- MgSb2O6(100) (P42/mnm)/LiBr(110) (Fm-3m) interface: ML-r²SCAN+rVV10 (remark: this method failed a lab check) W_sep 0.79 J m-2
- Fd-3m C(100) on P63mc BeO(0001)A: ML-r²SCAN+rVV10 (remark: this method failed a lab check) W_sep 2.49 J m-2
- MgBr2(0001) (P-3m1)/NaInSe2(10-14) (R-3m) interface: ML-r²SCAN+rVV10 (remark: this method failed a lab check) W_sep 0.22 J m-2
- NbC(100) (Fm-3m)/PbSe(100) (Fm-3m) interface: ML-r²SCAN+rVV10 (remark: this method failed a lab check) W_sep 0.83 J m-2
- R-3m Sr3P2O8(01-12) on P63/mmc MoTe2(0001): ML-r²SCAN+rVV10 (remark: this method failed a lab check) W_sep 0.33 J m-2
- TaN(100) (Fm-3m)/MnF2(100) (P42/mnm) interface: ML-r²SCAN+rVV10 (remark: this method failed a lab check) W_sep 1.28 J m-2
- I-42m Zr3GeO8(001) on P21/c LaVO4(010): ML-r²SCAN+rVV10 (remark: this method failed a lab check) W_sep 1.43 J m-2
- ScPt(110) (Pm-3m)/CaMoO4(001) (I41/a) interface: ML-r²SCAN+rVV10 (remark: this method failed a lab check) W_sep 1.40 J m-2
- KI(100) (Fm-3m)/MoTe2(0001) (P63/mmc) interface, fit 2: ML-r²SCAN+rVV10 (remark: this method failed a lab check) W_sep 0.22 J m-2
- Mo2C(010) (Pbcn)/Ba2ZnAs2(010) (Ibam) interface, fit 2: ML-r²SCAN+rVV10 (remark: this method failed a lab check) W_sep 1.57 J m-2
- Co2Si(101) (Pnma)/InP(110) (F-43m) interface: ML-r²SCAN+rVV10 (remark: this method failed a lab check) W_sep 2.58 J m-2
- Fm-3m Mg2Si(110) on P63mc MgTe(10-10): ML-r²SCAN+rVV10 (remark: this method failed a lab check) W_sep 0.76 J m-2
- La2Zr2O7(110) (Fd-3m)/ScRh3(100) (Pm-3m) interface: ML-r²SCAN+rVV10 (remark: this method failed a lab check) W_sep 1.49 J m-2
- W(111) (Im-3m)/MoS2(0001) (P63/mmc) interface: ML-r²SCAN+rVV10 (remark: this method failed a lab check) W_sep 1.65 J m-2
- Pmmn Cu3Al(001) on Pm-3m SrTiO3(100): ML-r²SCAN+rVV10 (remark: this method failed a lab check) W_sep 1.45 J m-2
- R-3c Ni3C(01-12) on P-3m1 SnS2(0001): ML-r²SCAN+rVV10 (remark: this method failed a lab check) W_sep 2.34 J m-2
- TiN(100) (Fm-3m)/InGaZnO4(11-20) (R3m) interface: ML-r²SCAN+rVV10 (remark: this method failed a lab check) W_sep 1.56 J m-2
- CuAlO2(10-10) (P63/mmc)/TaP(103) (I41md) interface, fit 2: ML-r²SCAN+rVV10 (remark: this method failed a lab check) W_sep 0.97 J m-2
- La3TaO7(001) (Cmcm)/LiF(100) (Fm-3m) interface: ML-r²SCAN+rVV10 (remark: this method failed a lab check) W_sep 0.73 J m-2
- P63/mmc Nb2AlC(0001) on P63/mmc Li3As(10-11): ML-r²SCAN+rVV10 (remark: this method failed a lab check) W_sep 1.74 J m-2
- KMnF3(110) (Pm-3m)/CdCN2(01-12) (R-3m) interface: ML-r²SCAN+rVV10 (remark: this method failed a lab check) W_sep 0.76 J m-2
- KSmS2(10-14) (R-3m)/MoTe2(0001) (P63/mmc) interface: ML-r²SCAN+rVV10 (remark: this method failed a lab check) W_sep 0.34 J m-2
- AgLaOS(001) (P4/nmm)/Sr3P4(110) (Fdd2) interface: ML-r²SCAN+rVV10 (remark: this method failed a lab check) W_sep 1.31 J m-2
- BaMg2As2(0001) (P-3m1)/GaAs(100) (F-43m) interface, fit 2: ML-r²SCAN+rVV10 (remark: this method failed a lab check) W_sep 1.14 J m-2